Estimates, from a fitted model

Columns: ML-estimated lattice parameter a [nm]; ML-estimated atomic volume [Å³]; ML-estimated Vickers hardness [GPa]
P213 FeSeSn 0.5527 18.72 3.19
LiMgSiPt (No. 216) 0.6063 14.13 4.63
P-3m1 Sr3MgTa2O9 0.5302 12.83 11.7
Na6Mg2C4SeO16 (No. 227) 1.183 11.67 2.65
Ta3Au1.8Mg0.2 (No. 139) 0.3776 17.52 5.0
CuGe7Co12 (No. 148) 0.5361 12.13 7.7
Ga2Se0.23Te2.77 (No. 216) 1.081 30.5 2.64
Sr2PtC2 (No. 139) 0.5149 21.3 4.00
Ba5In3.76Tc0.24Bi5 (No. 104) 1.163 36.4 1.48
Li6Na3AlSb4 (No. 194) 0.6199 22.8 2.69
Ta4MgY (No. 227) 0.869 20.3 5.4
P6/mmm DyGaC 0.3782 16.30 5.4
LiTiBO4 (No. 82) 0.5536 10.18 7.8
I4/mcm Tl2Co 0.669 20.3 1.70
ullmannite-type BiIrTe 0.669 22.8 7.0
Ti4.992Si2.416Ga0.4144Al0.1776 (No. 193) 0.776 15.66 12.7
LaMn2Ga (No. 225) 0.644 20.3 4.26
KZnSe (No. 194) 0.4316 26.8 1.10
Al0.05Co0.95Cu2 (No. 139) 0.3266 11.58 2.78
Pb2WO4 (No. 164) 0.738 16.99 3.11
Eu3Sc2Ga3O12 (No. 230) 1.233 12.51 11.8
BaCsH3Pd (No. 194) 0.5370 21.7 2.14
BaEuTiFeS6 (No. 221) 0.791 22.2 2.83
GdCoPt (No. 227) 0.743 17.59 5.8